{"formula": "C2/c Nb2O5(100) on I-42d AgAlS2(103)", "xc": "ML-r²SCAN+rVV10", "remark": "this method failed a lab check", "interface separation energy [J/m²]": 1.03}
{"formula": "CaS (100) (Fm-3m)/ZrSiO4 (110) (I41/amd)", "xc": "ML-r²SCAN+rVV10", "remark": "this method failed a lab check", "interface separation energy [J/m²]": 0.47}
{"formula": "Th2N2Te (101) (I4/mmm)/BiSe2 (10-1) (C2/m)", "xc": "ML-r²SCAN+rVV10", "remark": "this method failed a lab check", "interface separation energy [J/m²]": 0.92}
{"formula": "Li (100) (Im-3m)/Ta (100) (Im-3m), coincidence cell 3", "xc": "ML-r²SCAN+rVV10", "remark": "this method failed a lab check", "interface separation energy [J/m²]": 1.83}
{"formula": "HgCdTe2 (100) (P-4m2) [zincblende (110)]/BaSnO3 (100) (Pm-3m)", "xc": "ML-r²SCAN+rVV10", "remark": "this method failed a lab check", "interface separation energy [J/m²]": 0.64}
{"formula": "ZrW2 (100) (Fd-3m)/LiCl (100) (Fm-3m)", "xc": "ML-r²SCAN+rVV10", "remark": "this method failed a lab check", "interface separation energy [J/m²]": 0.82}
{"formula": "Si3N4 (10-10) (P63/m)/PbZrO3 (001) (Pbam)", "xc": "ML-r²SCAN+rVV10", "remark": "this method failed a lab check", "interface separation energy [J/m²]": 2.65}
{"formula": "NdOBr (001) (P4/nmm)/AlP (111)A (F-43m)", "xc": "ML-r²SCAN+rVV10", "remark": "this method failed a lab check", "interface separation energy [J/m²]": 0.44}
{"formula": "YSi2 (001) (I41/amd)/SiTe2 (10-10) (P-3m1)", "xc": "ML-r²SCAN+rVV10", "remark": "this method failed a lab check", "interface separation energy [J/m²]": 1.13}
{"formula": "P42/mnm SnO2(100) on P4/mmm TaRu(101)", "xc": "ML-r²SCAN+rVV10", "remark": "this method failed a lab check", "interface separation energy [J/m²]": 4.12}
{"formula": "Fm-3m Ni(100) on Fm-3m PbSe(100)", "xc": "ML-r²SCAN+rVV10", "remark": "this method failed a lab check", "interface separation energy [J/m²]": 2.10}
{"formula": "Si3N4 (10-10) (P31c)/ThO2 (110) (Fm-3m)", "xc": "ML-r²SCAN+rVV10", "remark": "this method failed a lab check", "interface separation energy [J/m²]": 2.67}